Values estimated by a neural network for known or invented materials (not calculations).

* Si₀.₆Y₀.₁₈Al₀.₁₄Ti₀.₀₈O₀.₉₉₈N₀.₅₆₁ glass: ML-DFT-r2SCAN (remark: a learned potential made the glass) energy of formation (E_form) -2.40 eV atom⁻¹
* ZnBeSe₂ in I4̄2d: ML-r²SCAN+rVV10 effective mass of electrons 0.29 mₑ
* Ir₆Np₂Y in P3̄m1: ML-DFT-r2SCAN ωp 2.45 eV
* N₆₃H₃₇ glass (ρ = 1.988 g/cm³): ML-r²SCAN+rVV10 (remark: a learned potential made the glass) formation energy relative to the pure elements -0.09 eV atom⁻¹
* amorphous Si85Al9Sc6 oxide: ML-DFT-r2SCAN (remark: a learned potential made the glass) predicted E_gap (incl. tail states) 4.77 eV
* InBe12 in P4332, (100) surface: ML-DFT-r2SCAN surface energy γ 1.57 J m-2
* bilayer of InSiTe₃: ML-r²SCAN+rVV10 (remark: this method failed a lab check) separation energy per unit area 0.260 J m-2
* Nb₃Sn/InGaAs₂(110): ML-r²SCAN with HSE06 band edges (remark: this method failed a lab check) Schottky barrier height for electrons -0.07 eV
* Lu₅Si₃/AlGaN₂(0001): ML-r²SCAN with HSE06 band edges (remark: this method failed a lab check) Schottky barrier height for electrons 0.88 eV
* KZn4Sb3 in Cmcm: ML-DFT-r2SCAN bulk modulus B 38.7 GPa
* amorphous Sb38As16Se46: ML-r²SCAN+rVV10 (remark: a learned potential made the glass) formation energy relative to the pure elements -0.10 eV atom⁻¹
* film of SiC(110) (F4̄3m) on tetragonal GeO₂(100), fit 2: ML-r²SCAN+rVV10 with HSE06 band edges valence band lineup (film measured from the substrate) 2.22 eV
* film of BaSe(100) on LaCuOSe(100): ML-r²SCAN+rVV10 with HSE06 band edges valence band lineup (film measured from the substrate) -0.74 eV
* Gd2AgAuO4 in P-6m2, at 300 K: ML-DFT-r2SCAN κ_lat without phonon-isotope scattering 9.6 W m-1 K-1
* MoSn₂ScY₂C₈ (12̄1) surface in P1̄: ML-r²SCAN+rVV10 vacuum work function 3.62 eV
* TiC(110) (rock salt type)–Ir(111) interface: ML-r²SCAN+rVV10 (remark: this method failed a lab check) interface separation energy 5.30 J m-2